Surrogate-model predictions

Within ML-predicted r²SCAN+rVV10, Mo(110) in contact with OsB2(110) (remark: this method has passed no lab check, and failed one on pairs that react) is found to have an ideal work of separation (W_sep) of 5.02 J/m^2.